Machine-learning estimates, not calculations

{"formula": "orthorhombic CaH2(011)/trigonal BaMg2Bi2(10-11)", "xc": "estimated r2SCAN+rVV10", "work of separation [J/m²]": 0.9}
{"formula": "hexagonal YCu5(10-10)/tetragonal PdHg(111)", "xc": "estimated r2SCAN+rVV10", "work of separation [J/m²]": 3}
{"formula": "cubic Ag2O(100)/rhombohedral AlF3(10-14)", "xc": "estimated r2SCAN+rVV10", "work of separation [J/m²]": 0.9}
{"formula": "Fm-3m Na2S(111) on F-43m ZnS(100)", "xc": "estimated r2SCAN+rVV10", "work of separation [J/m²]": 0.7}
{"formula": "orthorhombic TaNi3(100)/orthorhombic BaAu2P4(001)", "xc": "estimated r2SCAN+rVV10", "remark": "this method failed a lab check: work of separation", "work of separation [J/m²]": 2.8}
{"formula": "hexagonal C(0001)/tetragonal PbBrF(001)", "xc": "estimated r2SCAN+rVV10", "remark": "this method failed a lab check: work of separation", "work of separation [J/m²]": 0.2}
{"formula": "Y(0001)/corundum-structured In2O3(01−12)", "xc": "estimated r2SCAN+rVV10", "remark": "this method failed a lab check: a work of adhesion's change between two substrates", "work of separation [J/m²]": 5.3}
{"formula": "cubic PtIn2(110)/cubic Ir(100)", "xc": "estimated r2SCAN+rVV10", "work of separation [J/m²]": 3.6}